amorphous Hf35Y31Ti26Ta8 oxide by ML-r2SCAN+rVV10 (remark: a learned potential made the glass) => density ρ 6.76 g cm⁻³
a-In–Ge–Te (12 at.% In, 46 at.% Ge and 42 at.% Te) by ML-r2SCAN+rVV10 (remark: a learned potential made the glass) => density ρ 5.63 g cm⁻³
a-LaWTiOx (La:W:Ti = 47:45:8) by ML-r2SCAN+rVV10 (remark: a learned potential made the glass) => density ρ 6.19 g cm⁻³
a-In–Ge–Se (6 at.% In, 56 at.% Ge and 38 at.% Se) by ML-r2SCAN+rVV10 (remark: a learned potential made the glass) => density ρ 5.06 g cm⁻³
a-GaInHfZnOx (Ga:In:Hf:Zn = 41:31:16:12) by ML-r2SCAN+rVV10 (remark: a learned potential made the glass) => density ρ 6.59 g cm⁻³
amorphous In80W11Ge9 oxide by ML-r2SCAN+rVV10 (remark: a learned potential made the glass) => density ρ 6.75 g cm⁻³
a-InSiZrOx (In:Si:Zr = 69:17:14) by ML-r2SCAN+rVV10 (remark: a learned potential made the glass) => density ρ 5.92 g cm⁻³
a-BaZrPbOx (Ba:Zr:Pb = 71:24:5) by ML-r2SCAN+rVV10 (remark: a learned potential made the glass) => density ρ 5.56 g cm⁻³
amorphous Zn85B15 oxide by ML-r2SCAN+rVV10 (remark: a learned potential made the glass) => density ρ 5.05 g cm⁻³
amorphous Al85Hf11Sr4 oxide by ML-r2SCAN+rVV10 (remark: a learned potential made the glass) => density ρ 4.12 g cm⁻³
Co–Ti–B metallic glass (68 at.% Co, 24 at.% Ti and 8 at.% B) by ML-r²SCAN (remark: a learned potential made the glass) => density ρ 7.53 g cm⁻³
amorphous Cu79Ge16Ti5 oxide by ML-r2SCAN+rVV10 (remark: a learned potential made the glass) => density ρ 5.31 g cm⁻³
a-Si-Y-Mg-O-N (cation ratio Si:Y:Mg = 61:30:9, N/(N+O) = 0.55) by ML-r2SCAN+rVV10 (remark: a learned potential made the glass) => density ρ 3.72 g cm⁻³
amorphous In75Sn14Si11 oxide by ML-r2SCAN+rVV10 (remark: a learned potential made the glass) => density ρ 6.38 g cm⁻³
a-Ge–Sb–Se (17 at.% Ge, 7 at.% Sb and 76 at.% Se) by ML-r2SCAN+rVV10 (remark: a learned potential made the glass) => density ρ 4.35 g cm⁻³
a-(Zr0.96Hf0.04)O2 by ML-r2SCAN+rVV10 (remark: a learned potential made the glass) => density ρ 5.69 g cm⁻³
amorphous Al63Fe32Zr5 oxide by ML-r2SCAN+rVV10 (remark: a learned potential made the glass) => density ρ 3.90 g cm⁻³
amorphous bismuth titanium zinc oxide (Ti/(Bi+Ti+Zn) = 0.13, Zn/(Bi+Ti+Zn) = 0.06) by ML-r2SCAN+rVV10 (remark: a learned potential made the glass) => density ρ 7.95 g cm⁻³
amorphous Sn-doped ZnO (12 cation % Sn) by ML-r2SCAN+rVV10 (remark: a learned potential made the glass) => density ρ 5.77 g cm⁻³
Ti–Sb–P metallic glass (72 at.% Ti, 16 at.% Sb and 12 at.% P) by ML-r2SCAN+rVV10 (remark: a learned potential made the glass) => density ρ 5.10 g cm⁻³
a-Sn–Sb–Se (15 at.% Sn, 37 at.% Sb and 48 at.% Se) by ML-r2SCAN+rVV10 (remark: a learned potential made the glass) => density ρ 5.58 g cm⁻³
a-Ge–Si–Se (7 at.% Ge, 35 at.% Si and 58 at.% Se) by ML-r2SCAN+rVV10 (remark: a learned potential made the glass) => density ρ 3.34 g cm⁻³
amorphous Al57Zn43 oxide by ML-r2SCAN+rVV10 (remark: a learned potential made the glass) => density ρ 3.98 g cm⁻³
amorphous boron aluminum lanthanum oxide (B0.72Al0.16La0.12O1.5) by ML-r2SCAN+rVV10 (remark: a learned potential made the glass) => density ρ 2.89 g cm⁻³
a-Sb–P–S (58 at.% Sb, 13 at.% P and 29 at.% S) by ML-r2SCAN+rVV10 (remark: a learned potential made the glass) => density ρ 4.92 g cm⁻³
a-SiWNbLaOx (Si:W:Nb:La = 46:31:14:9) by ML-r2SCAN+rVV10 (remark: a learned potential made the glass) => density ρ 4.01 g cm⁻³
a-As–Sb–Te (18 at.% As, 36 at.% Sb and 46 at.% Te) by ML-r2SCAN+rVV10 (remark: a learned potential made the glass) => density ρ 5.78 g cm⁻³
Ta–Ti metallic glass (85 at.% Ta and 15 at.% Ti) by ML-r²SCAN (remark: a learned potential made the glass) => density ρ 14.59 g cm⁻³
amorphous Hf52Fe25Si23 oxide by ML-r2SCAN+rVV10 (remark: a learned potential made the glass) => density ρ 6.82 g cm⁻³
a-BSiKOx (B:Si:K = 54:38:8) by ML-r2SCAN+rVV10 (remark: a learned potential made the glass) => density ρ 2.05 g cm⁻³
amorphous Ge13Sb14Nb73 by ML-r2SCAN+rVV10 (remark: a learned potential made the glass) => density ρ 8.00 g cm⁻³
a-SnZnGaOx (Sn:Zn:Ga = 63:28:9) by ML-r2SCAN+rVV10 (remark: a learned potential made the glass) => density ρ 6.31 g cm⁻³